Output of a DFT surrogate for known or invented materials (not calculations):

Calculations on Co2PdZn3 (space group R-3m) with ML-r²SCAN yield a plasmonic quality −ε1/ε2 at 633 nm of 0.39. Calculations on Au₆Ga₂Mg₃Sr₃ (space group I4/mmm) with ML-r²SCAN yield a plasmonic quality −ε1/ε2 at 633 nm of 0.89. With ML-r²SCAN, we obtain for Mn₅Pd₆Y (space group Cmmm) a plasmonic quality −ε1/ε2 at 633 nm of 0.04. Calculations on Zn₅Cu₄Mg₂ (space group Fmmm) with ML-r²SCAN yield a plasmonic quality −ε1/ε2 at 633 nm of 0.89. Calculations on Mn₂Ca₂As₂N (space group C2/m) with ML-r²SCAN yield a plasmonic quality −ε1/ε2 at 633 nm of 0.03. Calculations on Ni₇Pt (space group Fmmm) with ML-r²SCAN yield a plasmonic quality −ε1/ε2 at 633 nm of 0.68. With ML-r²SCAN, we obtain for Pt₅LaCaSb₂ (space group P3̄m1) a plasmonic quality −ε1/ε2 at 633 nm of 0.23. With ML-r²SCAN, we obtain for La₅Se₄ (space group R3̄m) a plasmonic quality −ε1/ε2 at 633 nm of 0.80.